Estimates, from a fitted model

ML-estimated c-axis lattice constant [NiBi₂O₄ (P4₂/mbc, No. 135)] = 7.11 angstroms